| Compound | Space group | Functional | Remark | Predicted E_g [eV] |
|---|---|---|---|---|
| Mg3Al6Te8Se4 | C2/m, no. 12 | ML-HSE06 | - | 2.41 |
| ZnGe2CN2 | Cm, no. 8 | ML-HSE06 | - | 2.87 |
| CdIrF6 | R-3, no. 148 | ML-HSE06 | - | 2.11 |
| In2TeS2 | P31m | ML-G0W0 with spin-orbit coupling | - | 1.62 |
| Zn2Al2Se5 | P2_1, no. 4 | ML-HSEsol | - | 3.12 |
| Bi3AuAg3Si2 | P-62m, no. 189 | ML-HSE06 | - | 0.00 |
| Sc2AlGaSi2O10 | Pbca, no. 61 | ML-PBE0 | - | 7.10 |
| C6H8AgBrN2 | P-1, no. 2 | ML-HSE06 | - | 3.83 |
| BaCaMg4BiP3 | P3m1, no. 156 | ML-HSE06 | - | 0.97 |
| CdV2O6 | C2/m, no. 12 | ML-HSE06 | - | 3.72 |
| HgZn5Se3S3 | P1, no. 1 | ML-HSE06 | - | 2.24 |
| BeAl3Zn2N5 | R3m, no. 160 | ML-GW (G0W0@r²SCAN) | - | 3.65 |
| La5O4Br7 | C2, no. 5 | ML-HSE06 | - | 5.23 |
| SrAg3Ni4O12 | Im-3, no. 204 | ML-HSE06 | - | 0.00 |
| Rb2LaYS4 | P2/m, no. 10 | ML-HSE06 | - | 3.29 |
| DyZn5NiRh2 | P-42m, no. 111 | ML-HSE06 | 4f levels left out | 0.00 |
| Ge7CF32 | I-43m, no. 217 | ML-HSE06 | - | 7.71 |
| Yb2MnFeO6 | P2_1/c, no. 14 | ML-HSE06 | - | 1.18 |
| Ca9Y2In2Sb3P7 | C2/m, no. 12 | ML-HSE06 | - | 0.59 |
| TiSnO4 | P2/c, no. 13 | ML-HSE06 | - | 4.34 |
| MgIrP | Pmc2_1, no. 26 | ML-HSE06 | - | 0.00 |
| Cs2CoI6 | R-3m, no. 166 | ML-HSE06 | - | 0.00 |
| ZnAl4As4S | R3m, no. 160 | ML-HSE06+D3 | - | 2.12 |
| AsB2S4 | P4/nnc, no. 126 | ML-DD-r²SCANH with spin-orbit coupling | - | 2.98 |